Output of a DFT surrogate for real and hypothetical materials:

ML-r2SCAN+rVV10 predicts that CsTmSiSe4 (P212121) has a shear modulus of 13.7 GPa.
ML-r²SCAN predicts that BiScGeO5 (C2/c) has a shear modulus of 53 GPa.
ML-r²SCAN predicts that NdY₁₂Al₃Se₈ (P2/m) has a shear modulus of 42.0 GPa.
ML-r²SCAN gives Ti₂Mn₂C₃ (P1) a shear modulus of 124 GPa.
ML-r2SCAN+rVV10 predicts that Ba₃MgSn₃ (C2/m) has a shear modulus of 21.5 GPa.
ML-r²SCAN predicts that TiVPbC (P-3m1) has a shear modulus of 74 GPa.
ML-r²SCAN predicts that NiIr₃Si₂ (P2₁/m) has a shear modulus of 94 GPa.
ML-r²SCAN gives As₃IrO (Cmcm) a shear modulus of 60 GPa.